Machine-learning estimates, not calculations

Ir (111) on Sn-ended SrSnO3 (010); surrogate r²SCAN+rVV10 (remark: this method failed a lab check: a work of adhesion's change between two substrates); interfacial work of separation 2.13 J/m²
cubic ZrW2 (111) with a cubic TmTl (111) overlayer; surrogate r²SCAN+rVV10; interfacial work of separation 3.83 J/m²
Pm-3n V3Sb(100) on P63/mmc MnAs(10-10); surrogate r²SCAN+rVV10; interfacial work of separation 2.67 J/m²
Ni (001) on TaSi2 (0001); surrogate r²SCAN+rVV10 (remark: this method has passed no lab check, and failed one on pairs that react); interfacial work of separation 5.15 J/m²
cubic MgPd (100) with an orthorhombic Nb2B3 (010) overlayer; surrogate r²SCAN+rVV10; interfacial work of separation 4.57 J/m²
monoclinic Ba2ZnO3 (001) with a monoclinic TiO (20-1) overlayer; surrogate r²SCAN+rVV10 (remark: this method failed a lab check: work of separation); interfacial work of separation 1.29 J/m²
tetragonal Na2HgO2 (001) with a hexagonal WN (0001) overlayer; surrogate r²SCAN+rVV10 (remark: this method failed a lab check: work of separation); interfacial work of separation 1.02 J/m²
hexagonal LaCu2 (0001) with a W (100) (Pm-3n) overlayer; surrogate r²SCAN+rVV10; interfacial work of separation 4.03 J/m²
Fm-3m Rh2P(110) on P-3m1 Sc2C(0001); surrogate r²SCAN+rVV10; interfacial work of separation 3.66 J/m²
orthorhombic Pd2B (010) with a cubic TaN (100) overlayer; surrogate r²SCAN+rVV10; interfacial work of separation 2.34 J/m²
Pm-3m LaPb3(111) on P-62m CaAgP(0001); surrogate r²SCAN+rVV10 (remark: this method failed a lab check: work of separation); interfacial work of separation 0.85 J/m²
Be (0001) on zinc blende-type BN (110); surrogate r²SCAN+rVV10 (remark: this method failed its lab check); interfacial work of separation 1.51 J/m²
Fd-3m YNi2(110) on I-42m Cu2ZnSiTe4(110); surrogate r²SCAN+rVV10 (remark: this method failed a lab check: work of separation); interfacial work of separation 2.29 J/m²
tetragonal CaWO4 (001) with an orthorhombic Ge2ON2 (110) overlayer; surrogate r²SCAN+rVV10; interfacial work of separation 1.53 J/m²
tetragonal Nb5Te4 (100) with a hexagonal LaCu2 (0001) overlayer; surrogate r²SCAN+rVV10; interfacial work of separation 1.12 J/m²
Pnnm InS(100) on Fm-3m Rb2O(110); surrogate r²SCAN+rVV10; interfacial work of separation 0.96 J/m²
monoclinic TiS3 (001) with a cubic Th (111) overlayer; surrogate r²SCAN+rVV10 (remark: this method failed a lab check: work of separation); interfacial work of separation 2.28 J/m²
cubic TiC (100) with a monoclinic TaSe3 (10-1) overlayer; surrogate r²SCAN+rVV10; interfacial work of separation 0.33 J/m²
orthorhombic Ti6Ge5 (010) with a cubic NbRh3 (110) overlayer; surrogate r²SCAN+rVV10; interfacial work of separation 4.97 J/m²
hexagonal Cr2AlC (0001) with a TiSi2 (021) (Cmcm) overlayer; surrogate r²SCAN+rVV10; interfacial work of separation 4.53 J/m²
tetragonal CdSnAs2 (101) with a cubic InAs (110) overlayer; surrogate r²SCAN+rVV10; interfacial work of separation 0.73 J/m²
tetragonal Pa (110) with an orthorhombic TaB (111) overlayer; surrogate r²SCAN+rVV10; interfacial work of separation 4.34 J/m²
P-62m TaN(11-20) on P4/nmm PbClF(001); surrogate r²SCAN+rVV10 (remark: this method failed a lab check: work of separation); interfacial work of separation 0.36 J/m²
cubic PbTiO3 (100) with a tetragonal InBi (001) overlayer; surrogate r²SCAN+rVV10 (remark: this method failed a lab check: work of separation); interfacial work of separation 0.43 J/m²